{"formula": "TaOs/amorphous HfSiO4", "xc": "ML-r²SCAN", "remark": "a learned potential made the glass", "ideal work of separation with unrelaxed surfaces [J m⁻²]": 2.18}